Estimates, from a fitted model

Columns: ML-estimated thermal conductivity λ [W/(m K)]; ML-estimated enthalpy of formation from the elements [eV/atom]; ML-estimated volume per atom [Å³/atom]; ML-estimated bulk modulus [GPa]
Cd0.4Mn0.6Te: 1.63, -0.48, 31.0, 37
cubic C0.94N0.06 (Fd-3m): 151, 0.05, 7.97, 170
SrIrS3: 2.17, -1.14, 19.88, 80
SiIr2S5: 8.3, -0.60, 17.15, 120
Ca5Ga2Bi6: 6.4, -0.71, 30.5, 41
Sc2Se3: 2.88, -1.91, 23.9, 56
ZnH4SO6: 1.29, -1.40, 9.43, 39
GaN0.95O0.05: 61, -0.77, 11.46, 200
YB5.67P0.2: 35.1, -0.48, 9.94, 170
CaMgC1.9Pb0.1O6: 4.61, -2.36, 10.75, 90
HfSbRh: 9.6, -1.03, 20.0, 150
Al3S4: 3.30, -1.28, 17.94, 90
Tl2ZnGa2GeSe7: 0.60, -0.61, 26.8, 29
Ca0.904Sr0.1Mg0.982Fe0.011Mn0.003C2O6: 4.92, -2.39, 10.69, 100
SbRhS4: 5.7, -0.40, 20.2, 44
NH4Pd2(AuO3)F2: 1.53, -0.78, 11.44, 38
Cr0.72CuSn1.28Se4: 0.99, -0.48, 22.9, 48
As1.87P0.13SnZn (I-42d): 3.33, -0.25, 24.9, 63
KTm(MoO4)2: 2.68, -2.53, 14.85, 57
Sr3P2: 1.77, -1.20, 30.5, 42
Cu3GeP7: 4.22, -0.17, 17.32, 90
Cs0.83Fe1.72Se1.8S0.2: 1.13, -0.77, 26.3, 23
Y5AgSe8: 1.55, -1.88, 26.0, 62
B3Ca4Se10Y: 1.04, -1.34, 24.3, 40
Ni3PSe4: 8.6, -0.38, 17.87, 61
Ba5Ga2Sb6: 0.91, -0.97, 36.1, 34
Hf3O0.94S0.06: 4.81, -1.47, 17.20, 160
Rb6NdSb3: 0.59, -0.64, 42.5, 17
ErNiGe: 14.2, -0.83, 17.21, 120
BaAg2Sn4Te4Se3: 0.358, -0.53, 29.2, 38
AlGeSe3: 2.08, -0.69, 23.7, 41
Zr0.1007Ti0.9063S2: 4.44, -1.47, 19.51, 46